crystal & method & remark & result \\
\hline
In$_{0.6875}$Ga$_{0.3125}$As$_{0.25}$P$_{0.75}$/In$_{0.375}$Al$_{0.625}$As$_{0.8125}$Sb$_{0.1875}$ heterostructure, coherently strained to (001)-oriented Al$_{0.8125}$Ga$_{0.1875}$Sb & ML-HSE06 + spin-orbit coupling & this method failed a lab check & conduction band discontinuity ΔE$_c$ (positive if higher in In$_{0.375}$Al$_{0.625}$As$_{0.8125}$Sb$_{0.1875}$) 0.5 eV \\
In0.25Al0.125Ga0.625As/Cd0.4375Mg0.5625Se on AlSb(001) & ML-HSE06 + spin-orbit coupling & this method failed a lab check & conduction band discontinuity ΔE$_c$ (positive if higher in Cd$_{0.4375}$Mg$_{0.5625}$Se) 0.6 eV \\
Si0.65625Ge0.34375/Si0.5Ge0.5 on Si0.25Ge0.75(110) & ML-HSE06 + spin-orbit coupling & this method failed a lab check & conduction band discontinuity ΔE$_c$ (positive if higher in Si$_{0.5}$Ge$_{0.5}$) 0.1 eV \\
GaAs$_{0.375}$P$_{0.25}$Sb$_{0.375}$/AlAs heterostructure, coherently strained to (110)-oriented GaAs & ML-HSE06 + spin-orbit coupling & this method failed a lab check & conduction band discontinuity ΔE$_c$ (positive if higher in AlAs) -0.1 eV \\
Zn$_{0.375}$Cd$_{0.625}$Se/In$_{0.5625}$Al$_{0.4375}$As heterostructure, coherently strained to (001)-oriented InP & ML-HSE06 + spin-orbit coupling & this method failed a lab check & conduction band discontinuity ΔE$_c$ (positive if higher in In$_{0.5625}$Al$_{0.4375}$As) 0.3 eV \\
Zn$_{0.5}$Cd$_{0.5}$Se/InAs heterostructure, coherently strained to (001)-oriented InP & ML-HSE06 + spin-orbit coupling & this method failed a lab check & conduction band discontinuity ΔE$_c$ (positive if higher in InAs) -0.4 eV \\
In$_{0.375}$Ga$_{0.625}$As$_{0.4375}$Sb$_{0.5625}$/AlP$_{0.3125}$Sb$_{0.6875}$ heterostructure, coherently strained to (001)-oriented InAs & ML-HSE06 + spin-orbit coupling & this method failed a lab check & conduction band discontinuity ΔE$_c$ (positive if higher in AlP$_{0.3125}$Sb$_{0.6875}$) 0.5 eV \\
Al$_{0.8125}$Ga$_{0.1875}$Sb/AlAs$_{0.125}$P$_{0.875}$ heterostructure, coherently strained to (001)-oriented InAs$_{0.9375}$Sb$_{0.0625}$ & ML-HSE06 + spin-orbit coupling & this method failed a lab check & conduction band discontinuity ΔE$_c$ (positive if higher in AlAs$_{0.125}$P$_{0.875}$) -0.9 eV \\
In$_{0.1875}$Al$_{0.4375}$Ga$_{0.375}$N/In$_{0.375}$Al$_{0.625}$N heterostructure, coherently strained to (0001)-oriented ZnO & ML-HSE06 + spin-orbit coupling & this method failed a lab check & conduction band discontinuity ΔE$_c$ (positive if higher in In$_{0.375}$Al$_{0.625}$N) -0.3 eV \\
In$_{0.25}$Al$_{0.75}$P/In$_{0.25}$Al$_{0.75}$As$_{0.875}$Sb$_{0.125}$ heterostructure, coherently strained to (001)-oriented AlAs & ML-HSE06 + spin-orbit coupling & this method failed a lab check & conduction band discontinuity ΔE$_c$ (positive if higher in In$_{0.25}$Al$_{0.75}$As$_{0.875}$Sb$_{0.125}$) 0.2 eV \\
Cd$_{0.9375}$Mg$_{0.0625}$S/MgS$_{0.25}$Se$_{0.5625}$Te$_{0.1875}$ heterostructure, coherently strained to (110)-oriented InP & ML-HSE06 + spin-orbit coupling & this method failed a lab check & conduction band discontinuity ΔE$_c$ (positive if higher in MgS$_{0.25}$Se$_{0.5625}$Te$_{0.1875}$) 1.2 eV \\
Hg0.5Zn0.5Se/In0.4375Al0.5625As on In0.875Al0.125As(001) & ML-HSE06 + spin-orbit coupling & this method failed a lab check & conduction band discontinuity ΔE$_c$ (positive if higher in In$_{0.4375}$Al$_{0.5625}$As) 0.8 eV \\
Si0.25Ge0.75/Si0.1875Ge0.8125 on Si0.5Ge0.5(001) & ML-HSE06 + spin-orbit coupling & this method failed a lab check & conduction band discontinuity ΔE$_c$ (positive if higher in Si$_{0.1875}$Ge$_{0.8125}$) 0.0 eV \\
GaAs/Al$_{0.625}$Ga$_{0.375}$As$_{0.875}$Sb$_{0.125}$ heterostructure, coherently strained to (001)-oriented GaAs & ML-HSE06 + spin-orbit coupling & this method failed a lab check & conduction band discontinuity ΔE$_c$ (positive if higher in Al$_{0.625}$Ga$_{0.375}$As$_{0.875}$Sb$_{0.125}$) 0.2 eV \\
AlAs$_{0.25}$P$_{0.75}$/AlAs heterostructure, coherently strained to (001)-oriented In$_{0.4375}$Ga$_{0.5625}$P & ML-HSE06 + spin-orbit coupling & this method failed a lab check & conduction band discontinuity ΔE$_c$ (positive if higher in AlAs) 0.3 eV \\
GaSb/In0.5625Ga0.4375As on InP(110) & ML-HSE06 + spin-orbit coupling & this method failed a lab check & conduction band discontinuity ΔE$_c$ (positive if higher in In$_{0.5625}$Ga$_{0.4375}$As) -0.7 eV \\
In$_{0.0625}$Al$_{0.5}$Ga$_{0.4375}$Sb/Al$_{0.5}$Ga$_{0.5}$As$_{0.375}$Sb$_{0.625}$ heterostructure, coherently strained to (110)-oriented AlSb & ML-HSE06 + spin-orbit coupling & this method failed a lab check & conduction band discontinuity ΔE$_c$ (positive if higher in Al$_{0.5}$Ga$_{0.5}$As$_{0.375}$Sb$_{0.625}$) -0.5 eV \\
In0.125Ga0.875As/Al0.4375Ga0.5625As0.75Sb0.25 on GaAs(001) & ML-HSE06 + spin-orbit coupling & this method failed a lab check & conduction band discontinuity ΔE$_c$ (positive if higher in Al$_{0.4375}$Ga$_{0.5625}$As$_{0.75}$Sb$_{0.25}$) 0.5 eV \\
GaAs$_{0.125}$Sb$_{0.875}$/Al$_{0.5}$Ga$_{0.5}$As heterostructure, coherently strained to (001)-oriented In$_{0.375}$Al$_{0.625}$As & ML-HSE06 + spin-orbit coupling & this method failed a lab check & conduction band discontinuity ΔE$_c$ (positive if higher in Al$_{0.5}$Ga$_{0.5}$As) -0.1 eV \\
In$_{0.5625}$Ga$_{0.4375}$As/Hg$_{0.3125}$Zn$_{0.25}$Cd$_{0.4375}$S heterostructure, coherently strained to (001)-oriented InP & ML-HSE06 + spin-orbit coupling & this method failed a lab check & conduction band discontinuity ΔE$_c$ (positive if higher in Hg$_{0.3125}$Zn$_{0.25}$Cd$_{0.4375}$S) -0.1 eV \\
Cd$_{0.5625}$Mg$_{0.4375}$S$_{0.5}$Se$_{0.5}$/Ga$_{0.8125}$Al$_{0.1875}$P heterostructure, coherently strained to (001)-oriented InP & ML-HSE06 + spin-orbit coupling & this method failed a lab check & conduction band discontinuity ΔE$_c$ (positive if higher in Ga$_{0.8125}$Al$_{0.1875}$P) 0.0 eV \\
InAs0.875P0.125/In0.75Al0.125Ga0.125As0.3125P0.6875 on InP(001) & ML-HSE06 + spin-orbit coupling & this method failed a lab check & conduction band discontinuity ΔE$_c$ (positive if higher in In$_{0.75}$Al$_{0.125}$Ga$_{0.125}$As$_{0.3125}$P$_{0.6875}$) 0.5 eV \\
Si$_{0.21875}$Ge$_{0.78125}$/GaAs$_{0.9375}$Sb$_{0.0625}$ heterostructure, coherently strained to (001)-oriented Si$_{0.84375}$Ge$_{0.15625}$ & ML-HSE06 + spin-orbit coupling & this method failed a lab check & conduction band discontinuity ΔE$_c$ (positive if higher in GaAs$_{0.9375}$Sb$_{0.0625}$) 0.0 eV \\
In0.5625Ga0.4375As/In0.5Al0.5As on Hg0.3125Mg0.6875S(110) & ML-HSE06 + spin-orbit coupling & this method failed a lab check & conduction band discontinuity ΔE$_c$ (positive if higher in In$_{0.5}$Al$_{0.5}$As) 0.5 eV \\